## a-Ge19Se56Te25
ML-r2SCAN with HSE06's shift results
remark: a learned potential made the glass; this method failed a lab check
estimated optical band gap E_g from the Tauc plot: 1.22 eV